Surrogate-model predictions

[surrogate HSE06] ferroelectric orthorhombic hafnia, (Liᵢ–V_{O}) defect complex: binding energy (positive if they attract) (v_O(-2) + Li_i(+1) → v_O–Li_i(-1)) = 1.64 eV